crystal	symmetry	method	predicted smallest direct gap [eV]
Li5Ca9(YO3)7F2	P1	ML-HSE06	5.57
Al16TeSe7S16	R3m	ML-r2SCAN+rVV10	2.01
tetragonal Mg<sub>2</sub>Tl<sub>2</sub>Se<sub>2</sub>S	I4/mmm, No. 139	ML-HSE06	1.71
triclinic In<sub>6</sub>Al<sub>5</sub>Ba<sub>3</sub>Sb<sub>10</sub>P	P-1, No. 2	ML-r2SCAN+rVV10	0.69
rhombohedral V<sub>3</sub>Hf<sub>2</sub>RbO<sub>12</sub>	R-3c, No. 167	ML-HSE06	4.69
BaSr10CaSe12	C2/m	ML-HSE06	3.31
K3V5O14	P31m	ML-r2SCAN+rVV10	2.27
tetragonal potassium bismuth disulfide	I4<sub>1</sub>/amd, No. 141	ML-r2SCAN	1.33